Estimates, from a fitted model

For each compound: ML-estimated compression modulus [GPa]; ML-estimated average volume per atom [Å³]; ML-estimated point of fusion [K]; ML-estimated linear thermal expansion coefficient [×10⁻⁶ K⁻¹]
Co(PS3)2: 23.6 21.0 843 16.1
VGaCoNi (space group Fm-3m, no. 225): 188 12.16 1478 14.6
CdAsSe3: 34.7 25.3 836 12.7
KCaZn2F7 (space group Fd-3m, no. 227): 66 13.64 1165 14.1
LaRbP4O12: 54 14.17 1224 12.8
LuInPt2: 140 18.93 1958 12.2
GaSCl: 20.6 24.8 816 17.9
CeIn12Rh4: 90 21.5 1248 14.0